Neural-network predictions for known or invented materials (not simulated directly)

When SrGeV2O8 (C2/c) is calculated with ML-DFT (r2SCAN), the formation energy is -2.6 eV/atom.
When a neutral missing iridium atom in W4IrC3 (P-6m2) (Ir-rich) is calculated with ML-DFT (r2SCAN), the formation energy is 2.7 eV.
When In0.8125Ga0.1875As/In0.0625Al0.9375Sb on In0.875Al0.125As(001) is calculated with ML-HSE06+SOC (remark: this method failed a lab check), the electron barrier from the first layer into the second is 1.3 eV.
We ran ML-r2SCAN+D3 on amorphous Ge0.41Se0.31Sb0.2Si0.08 (remark: a learned potential made the glass) and found that its formation energy is 0.0 eV/atom.